These calculated values have been blurred a little, so none is exact.

Q: What is the approximate DFT (r2SCAN) lowest energy found relative to the nearest pair (charge +1, 4.5 Å apart) for Ge on Ga's site next to In on Ga's site in wurtzite GaN (P63mc)? A: -0.03 eV.
With exchange and correlation described by approximate PBE0, the binding energy (positive if they attract) (Mg_Zn(0) + N_O(0) → Mg_Zn–N_O(0)) for a N substitutional on O neighboring a Mg substitutional on Zn (N_O–Mg_Zn) in monoclinic InGaZnO4 (P2/m, alloy in an ordered configuration) is about -0.1 eV.
The approximate hybrid DFT (HSE06) value of the binding energy (positive if they attract) (between neutral defects) for O on As's site next to a vacancy of Al in zinc-blende AlAs (F-43m) (remark: v_Al can rearrange into a lower defect) is about 1.96 eV.
We consider C on S's site next to Re on Mo's site in 2H-MoS2 (P63/mmc), for which the approximate DFT (r2SCAN) lowest energy found relative to the nearest pair (charge -1, 4.61 Å apart) is about 0.6 eV.
For the shift of the electron barrier for S_Si at the a-Ti0.50Si0.50/Si contact (sample 6, plane 2, site 4, neighbours: 2 Ti, 4 Si), the approximate r2SCAN (VASP, relaxed) value is about -0.20 eV.
In this work, the binding energy (positive if they attract) (Re_Mo(0) + Se_S(0) + e⁻ → Re_Mo–Se_S(-1)) for a Se substitutional on S neighboring a Re substitutional on Mo (Se_S–Re_Mo) in molybdenite (MoS2) (P6_3/mmc) (remark: the donor level of Re_Mo is probably too deep) at the approximate hybrid DFT (HSE06) level is 0.16 eV.
When a N substitutional on O neighboring a Li substitutional on Ga (N_O–Li_Ga) in monoclinic Ga2O3 is treated with approximate hybrid DFT (HSE06), the binding energy (positive if they attract) (between neutral defects) is 2.16 eV.
Note that the approximate hybrid DFT (HSE06) transition level below conduction band (+1/0) for B on Si's site next to Sc on Si's site in 4H-SiC (P63mc) (remark: at or just beyond a band edge in HSE06) is about 3.5 eV.
The table lists the approximate DFT (r2SCAN) transition level above valence band (0/-1) for Li in an interstitial position neighboring a Si-site vacancy (Li_i–V_Si) in low quartz (SiO2) (remark: the host may rearrange around v_Si–Li_i(0); the host may rearrange around v_Si–Li_i(-1)) as 1.97 eV.
Modelling H in an interstitial position neighboring an Y substitutional on Ge (H_i–Y_Ge) in α-quartz GeO2 with approximate hybrid DFT (HSE06), one finds that the transition level above valence band (+1/0) is 0.7 eV.
Checked the approximate DFT (r2SCAN) free energy of segregation to grain boundaries for Tc solute in Ti at 850 K and got -1.06 eV.
At the approximate DFT (r2SCAN) level, the binding energy (positive if they attract) (Hf_Al(+1) + Si_Al(+1) → Hf_Al–Si_Al(+2)) for Hf on Al's site next to Si on Al's site in alpha-Al2O3 (R-3c) is -0.16 eV.
For the segregation energy from the bulk for sample 17 of the contact of amorphous Ti0.50Si0.50 on silicon with Si replaced by P at plane 5, site 1 (4 Si neighbours), the approximate r2SCAN (VASP, unrelaxed, k points: 6) value is -0.32 eV.
With exchange and correlation described by approximate DFT (r2SCAN), the partition energy (inside Si0.5Ge0.5 less inside Ge) for Zn_Ge or Zn_Si at the Si0.5Ge0.5/Ge(001) heterointerface (areal density 1.55 × 10¹⁴ cm⁻²) (remark: the alloy is an ordered stand-in) is about 0.37 eV.
For a system consisting of a zinc divacancy (V_Zn–V_Zn) in cubic ZnTe (F-43m) (remark: v_Zn–v_Zn can rearrange into a lower defect), the approximate hybrid DFT (HSE06) transition level above valence band (-2/-3) is 0.90 eV.
The short answer is that the approximate hybrid DFT (HSE06) transition level above valence band (0/-2) for a Ba substitutional on Hf (Ba_Hf) in monoclinic HfO2 (remark: the host may rearrange around Ba_Hf(0)) is about 1.6 eV.
